Estimates, from a fitted model

Columns: ML-estimated forbidden gap [eV]; ML-estimated relative permittivity; ML-estimated thermal conductivity [W/(m K)]
K2BaMo1.9Te0.1O8 4.05 8.4 1.5
Mn2GaGeTe2S3 1.53 14.3 1.4
Na2Si4Ni3O12 4.48 6.7 3.4
SmCo(SbO4)2 2.44 14.1 3.0
Zr0.7Sc0.3O1.9009 5.12 23.9 4.1
Ba0.04Mg0.96Si2 0.73 20.2 7.5
EuGe2O6Rb (C2/c) 3.26 9.2 3.4
Cd3V2S8 1.67 12.4 1.2
Cd0.6Hg0.4Te 0.56 14.1 1.0
NaZnVO4 3.05 8.1 2.3
AgSbSe1.5S1.5Pb 1.17 62 0.33
Se0.97S0.03 1.92 11.3 1.2
Ge0.95Si0.05O2 4.98 7.8 12
Gd1.5Dy0.5W3O12 4.27 11.3 2.0
CsAl3O5 6.80 8.3 3.4
MnO0.9956N0.0044 3.79 20.5 9
Se3Y2 2.22 14.2 2.6
Na2In2Si0.9Ge0.1S6 3.29 8.5 1.3
Na4Cd(SiSe3)2 2.67 9.7 0.60
K2LuSb2F15 5.98 4.95 1.4
Cs0.16Tl1.84AgSbBr6 (Fm-3m) 2.09 20.5 0.22
Cl2IK2Li 6.41 6.4 1.0
CsNd0.9Sm0.1Te2 2.18 11.6 1.0
SbP0.15As0.85O3 3.61 12.0 1.4
Sr3Hf2O7 5.58 25.6 2.8
Cs2AgBiBr3.4I2.6 2.11 12.4 0.31
Rb2AgBiCl6 2.67 11.8 0.43
K2ZnSnTe4 1.24 11.3 0.72
SnS1.6Se0.4 (P-3m1) 1.90 14.2 3.6
Rb1.8Cs0.2ReCl6 2.16 6.4 0.77
TlAl0.67Ga0.33O2 3.35 16.9 1.8
Mg1.685Cr2.21Te4S (P6_3mc) 0.63 15.1 1.2